According to ML-r2SCAN with HSE06 band edges, Mg on Dy's site in Dy2ZrS5 (space group Pnma) (remark: further charges may be stable; 4f levels left out) has an acceptor ionization energy (0/−) of 0.14 eV.

According to ML-r2SCAN with HSE06 band edges, a vanadium dopant on a barium site in BaSrSi (space group Pnma, no. 62) (remark: further charges may be stable) has an acceptor ionization energy (0/−) of 0.53 eV.

According to ML-DD-RSH-CAM, a lithium vacancy in ZrLi2K2Se4 (space group C2/m, no. 12) (remark: further charges may be stable) has an acceptor ionization energy (0/−) of 0.34 eV.

According to ML-r2SCAN with HSE06 band edges, a boron-on-titanium antisite defect in B4TiO8 (space group C2/m, no. 12) (remark: further charges may be stable) has an acceptor ionization energy (0/−) of 1.66 eV.

According to ML-DFT-HSE06, Li on Cd's site in Cd4TeSe3 (space group Pmm2) (remark: further charges may be stable) has an acceptor ionization energy (0/−) of 0.04 eV.

At the ML-r2SCAN with HSE06 band edges level, a nitrogen dopant on a sulfur site in ScCuS2 (space group P3m1, no. 156) (remark: further charges may be stable) shows an acceptor ionization energy (0/−) of 0.02 eV.

At the ML-r2SCAN+rVV10 with HSE06 band edges level, a gold dopant on an oxygen site in PdP2O6 (space group P21/c, no. 14) (remark: further charges may be stable) shows an acceptor ionization energy (0/−) of 2.40 eV.

According to ML-r2SCAN with HSE06 band edges, a tellurium vacancy in Ba4Te3F2 (space group C2/m, no. 12) (remark: further charges may be stable) has an acceptor ionization energy (0/−) of 2.78 eV.